Surrogate-model predictions

m-HfO<sub>2</sub>, hafnium vacancy next to interstitial copper by ML-predicted HSE06 hybrid DFT -> binding energy for V<sub>Hf</sub><sup>4-</sup> + Cu<sub>i</sub><sup>2+</sup> → (V<sub>Hf</sub>–Cu<sub>i</sub>)<sup>2-</sup> (isolated defects minus complex) 4.4 eV